Nominal ML-estimated thermal conductivity of Pt$_{2}$Y$_{5}$Se$_{2}$: 3.16 W/(m K)